ML estimates for real and hypothetical materials (not first-principles results).

ML-RPBE run on NbRuSn (P-62m), (11-21) surface finished: RPBE ΔE_ads(*H) = -0.72 eV